## CoAgF₆(1 0 0) surface (space group P-1)
ML-r2SCAN+U results
surface energy: 0.3 J/m²

## Cu₃Cr₃Ti₂ZrO₁₂ (space group P-3m1)
ML-r2SCAN+U results
rigidity modulus: 58 GPa

## amorphous Si61Zn36Ga3 oxide
ML-DFT (r2SCAN) results
remark: a learned potential made the glass
dielectric constant κ (static): 6.3

## indium nitrate (space group Cc), Sb_O
ML-DD-RSH-CAM results
remark: further charges may be stable
ε(+/0) − Ev: 4.5 eV

## R-3m B6O(0001) on Fd-3m Si(111)
ML-r2SCAN+rVV10 with HSE06 band edges results
valence band offset of B₆O with respect to Si: -1.9 eV

## Al₂Ga₂Au₃CuTe₈ (space group P-4)
ML-r2SCAN, without spin-orbit coupling, over all directions results
average electron effective mass: 0.08 m_e

## NiAg₂K₃F₉ (space group P-3m1)
ML-r2SCAN+U results
ωp: 1.5 eV

## Bi₅O₇Br (space group Ibca)
ML-r2SCAN+rVV10 results
rigidity modulus: 21 GPa

## PbHfO₃/KTaO₃ interface on a (001) Ba₀.₅Sr₀.₅TiO₃ substrate
an ML model of a dielectric-dependent hybrid+SOC results
remark: this method failed a lab check
valence band offset of PbHfO₃ with respect to KTaO₃: 1.0 eV

## GaAgPt₂(1 0 2) surface (space group P4/mmm)
ML-DFT (r2SCAN) results
surface energy: 1.3 J/m²

## Zn₂Se₃O₈ (space group R-3m)
ML-hybrid DFT (HSE06) results
predicted bandgap: 5.2 eV

## CrAl₂La₃O₉ (space group C2)
ML-r2SCANh results
predicted bandgap: 4.1 eV